Calculated results with some random noise added

sapphire (Al2O3), Cl substituting for O directly beside a vacancy on the Al sublattice by approximate HSE06 (remark: Cl_O–v_Al can rearrange into a lower defect) => depth of the +1/0 level below the CBM 6.57 eV